Neural-network predictions for known or invented materials:

ML-r2SCAN and r2SCAN+rVV10 predicts that triclinic SnCu<sub>2</sub>BaP<sub>4</sub>S<sub>9</sub> (space group P-1) has a maximum polar LO phonon wavenumber of 607 cm-1.
ML-r2SCAN+rVV10 and r2SCAN predicts that monoclinic PdGeS<sub>3</sub> (space group C2/m) has a maximum polar LO phonon wavenumber of 429 cm-1.
ML-r2SCAN+rVV10 and r2SCAN predicts that monoclinic PH<sub>24</sub>C<sub>30</sub>Cl<sub>3</sub>O<sub>3</sub> (space group P2<sub>1</sub>) has a maximum polar LO phonon wavenumber of 3299 cm-1.
ML-r2SCAN and r2SCAN+rVV10 gives ZrNBr (space group R-3m) a maximum polar LO phonon wavenumber of 699 cm-1.
ML-r2SCAN and r2SCAN+rVV10 gives hexagonal CaBaP<sub>2</sub> (space group P-62m) a maximum polar LO phonon wavenumber of 356 cm-1.
ML-r2SCAN+U and HSE06 gives monoclinic BaSnAs<sub>2</sub>O<sub>8</sub> (space group C2/m) a maximum polar LO phonon wavenumber of 960 cm-1.
ML-r2SCAN+U and HSE06 gives orthorhombic HfMn<sub>2</sub>O<sub>4</sub> (space group Pnma) a maximum polar LO phonon wavenumber of 713 cm-1.
ML-r2SCAN and r2SCAN+rVV10 gives monoclinic SbGeTe<sub>3</sub> (space group P2<sub>1</sub>) a maximum polar LO phonon wavenumber of 221 cm-1.
ML-r²SCAN gives monoclinic KHPdOF<sub>4</sub> (space group P2<sub>1</sub>) a maximum polar LO phonon wavenumber of 3317 cm-1.
ML-r²SCAN gives Pr2Si2O7 (space group Pnma) a maximum polar LO phonon wavenumber of 1078 cm-1.
ML-r2SCAN+rVV10 and r2SCAN predicts that orthorhombic Li<sub>2</sub>CsF<sub>3</sub> (space group Pbcn) has a maximum polar LO phonon wavenumber of 648 cm-1.
ML-r²SCAN gives orthorhombic Cd<sub>2</sub>PuCeCa<sub>2</sub>O<sub>8</sub> (space group Pbam) a maximum polar LO phonon wavenumber of 640 cm-1.
ML-r²SCAN predicts that orthorhombic NaSN<sub>2</sub> (space group Ibam) has a maximum polar LO phonon wavenumber of 1611 cm-1.
ML-r2SCAN+U and HSE06 predicts that tetragonal V<sub>2</sub>NiK<sub>2</sub>O<sub>7</sub> (space group P-42<sub>1</sub>m) has a maximum polar LO phonon wavenumber of 998 cm-1.
ML-r²SCAN predicts that orthorhombic Sc<sub>2</sub>GeO<sub>5</sub> (space group Pnma) has a maximum polar LO phonon wavenumber of 875 cm-1.
ML-r2SCAN+rVV10 and r2SCAN predicts that monoclinic Os<sub>2</sub>K<sub>4</sub>OBr<sub>10</sub> (space group C2) has a maximum polar LO phonon wavenumber of 760 cm-1.